Crystal  Space group  Case  Method  Remark  Result
Sr4CeTi3O12  P4/mnc  -  ML-HSE  -  estimated band gap 3.53 eV
BiOCl monolayer in contact with HfTe2  -  -  ML-r2SCAN+rVV10  -  unrelaxed work of separation 0.20 J/m²
TaS2 on 4H-SiC(000-1)  -  -  ML-r2SCAN with HSE06 band edges  this method failed a lab check  electron barrier 1.39 eV
ZnMgS (Zn fraction 0.25)/GaAs heterojunction, (110) orientation, at the in-plane lattice constant of Ge  -  -  ML-HSE06 + SOC  this method failed a lab check  electron barrier from the first layer into the second -0.35 eV
SiC(11−20) (4H structure)–Ag(111) interface  -  -  ML-r2SCAN+rVV10 with HSE06 band edges  -  electron barrier 1.53 eV
Cs5Y12Ta5V8O45  P2/c  -  ML-r2SCAN and r2SCAN+rVV10  -  electronic permittivity 4.40
amorphous Ta0.5Sc0.29Al0.15Sr0.06O1.69N0.19  -  -  ML-r²SCAN  a learned potential made the glass  estimated gap with tail states 3.31 eV
Ba2CuO2(BO3)  P21  -  ML-r²SCAN  -  estimated band gap 0.72 eV
triclinic Ga4Sc3MgGeN9  P-1, triclinic  -  ML-r2SCAN and HSE06  -  electronic permittivity 5.58
TiAlN2(001) [rock salt (100)]/GaP(110)  -  -  ML-r2SCAN+rVV10 with HSE06 band edges  this method failed a lab check  electron barrier 1.28 eV
P6/mmm VB2(10-12) on Fm-3m CdF2(110), fit 3  -  -  ML-r2SCAN+rVV10 with HSE06 band edges  this method failed a lab check  electron barrier 0.17 eV
Sn  I41/amd  dilute Mn solute  ML-r²SCAN  -  heat of solution from its element 0.54 eV
LaYO3(100) on ScAl3N4(010) [wurtzite (11-20)]  -  -  ML-r2SCAN+rVV10 with HSE06 band edges  -  valence offset (film less substrate) -1.14 eV
amorphous SiO2/HfO2 interface modified by an oxide layer of 50 at.% C and 50 at.% Th on a cation basis  -  -  ML-r²SCAN  a learned potential made the glass; this method failed a lab check; the HfO2 is largely crystalline  threshold shift -0.493 V
monoclinic Na4NiFe3P4O16  Pm, monoclinic  -  ML-r2SCAN+U  without LO-TO splitting  highest zone-center phonon frequency 1154 cm-1
cadmium in titanium at 550 K  -  -  ML-r²SCAN  -  free energy of segregation to grain boundaries -0.26 eV